Machine-learning estimates

ML-r2SCAN+D3 gives glassy Ge27Te14Se7S52 (at.%) (remark: a learned potential made the glass) a predicted E_gap (excl. tail states) of 1.8 eV.
ML-r2SCAN with HSE06 band edges predicts that the Si(001)–MoB interface, with O segregation (remark: this method failed a lab check) has a ΦBn of 0.6 eV.
ML-r2SCAN gives monoclinic RbCdPO4 (P21/m, no. 11) a static dielectric constant κ of 7.
ML-r2SCAN predicts that Ba5Sr5Nb2O8F4 (Cm) has a bulk modulus B of 73 GPa.
ML-r2SCAN+rVV10 predicts that the CoSi2(111)–ML α-In2Se3 (octahedral In down) interface has an unrelaxed work of adhesion of 1.2 J/m2.
ML-r2SCAN predicts that S8CuGa2 (C2/m) has a shear modulus of 13 GPa.
ML-r2SCAN+rVV10 gives glassy Hf0.81Al0.11Si0.04Zr0.04O1.69N0.17 (remark: a learned potential made the glass) a density of 8.7 g/cm3.
ML-r2SCAN+U gives triclinic Sr3La2Co4FeN15 (P1, no. 1) a predicted band gap of 0.2 eV.
ML-r2SCAN+U predicts that Ba5Nd8Pb4O21 (I4/m) has a bulk modulus B of 93 GPa.
ML-r2SCAN gives tetragonal Sr7Sb3O2 (I4/mmm, no. 139) a formation enthalpy of -1.8 eV/atom.
ML-r2SCAN with HSE06 band edges gives nitrogen replacing oxygen (NO) in alpha-BiAsO4 (remark: further charges may be stable) a (+/0) charge transition level above the VBM of 1.0 eV.
ML-r2SCAN with HSE06 band edges predicts that lithium replacing strontium (LiSr) in rhombohedral SrHfN2 (R-3m, no. 166) (in the growth that favours it most) (remark: further charges may be stable) has a midgap formation energy of 0.9 eV.